Machine-learning estimates, not calculations

At the surrogate r2SCAN+rVV10 level, cubic ScNi2(110) deposited on tetragonal Hf2Si(211) shows a work of separation of 4.03 J/m2.